Estimates from a network trained on simulations (not simulated directly):

Zr3Nb (Imm2) / ML-DFT-r2SCAN / width of hyperbolic range: 0.000 eV
Rh5Pd3Sn2 (R-3m) / ML-DFT-r2SCAN / reflectance (550 nm): 64.1 %